Output of a DFT surrogate for possibly hypothetical materials (not calculations):

When TlPrS₂ (R3̄m, No. 166) is calculated with ML-r2SCAN, the K0 is 45 GPa.
We ran ML-r2SCAN on Hf₃Ta₅O₄ (C2/m, No. 12) and found that its K0 is 219 GPa.
We ran ML-r2SCAN+rVV10 on BaSn2Te3 (P-3m1) and found that its K0 is 41 GPa.
When Sc₂Se₂Po (R3̄m, No. 166) is calculated with ML-r2SCAN, the K0 is 33 GPa.
We ran ML-r2SCAN+rVV10 on Ti₂TaSe₆ (C2/m, No. 12) and found that its K0 is 37 GPa.
When PtTi16V7O40 (P-1) is calculated with ML-r2SCAN+U, the K0 is 196 GPa.
We ran ML-r2SCAN on Sc₅Cr₄Au (P4/mmm, No. 123) and found that its K0 is 75 GPa.
When Mn₂Cd₂Fe₂PoWO₁₂ (C2/m, No. 12) is calculated with ML-r2SCAN+U, the K0 is 141 GPa.
We ran ML-r2SCAN on Yb₅Mg₁₄Bi₅ (P4/mmm, No. 123) and found that its K0 is 39 GPa.
When MgNb₄S₈ (P4bm, No. 100) is calculated with ML-r2SCAN, the K0 is 70 GPa.
We ran ML-r2SCAN+rVV10 on SrLi₈Mg₂Zr₄N₁₀ (Cmcm, No. 63) and found that its K0 is 136 GPa.
When Ta₃Ga₂ (P4₁32, No. 213) is calculated with ML-r2SCAN, the K0 is 197 GPa.